# Approximate values from a learned model (not calculations)

formula; space group; functional; shear modulus [GPa]
ErPtSn; P-62m, hexagonal; ML-r2SCAN; 57
Ni15Hf4O24; Cmmm, orthorhombic; ML-r2SCAN; 78
Ba16SbP7O24N8; Cm, monoclinic; ML-r2SCAN; 33.8
Ca3NBr3; P2_1/m, monoclinic; ML-r²SCAN+rVV10; 22.0
Zr3ReRuSi2; I4_1md, tetragonal; ML-r2SCAN; 78
Cs2Th2As3; P-6m2, hexagonal; ML-r2SCAN; 14.7
NiIrN; P4mm, tetragonal; ML-r2SCAN; 105
K6Ni3As2P4; Cmcm, orthorhombic; ML-r2SCAN; 14.9
Mn3Co4Cu3Ni2; Cm, monoclinic; ML-PBEsol; 96
La3CuCdAs2Ba2; R3m; ML-r2SCAN; 16.0
S4O4; Immm, orthorhombic; ML-r2SCAN; 6.9
Zr3As2P; P-3m1; ML-r2SCAN; 74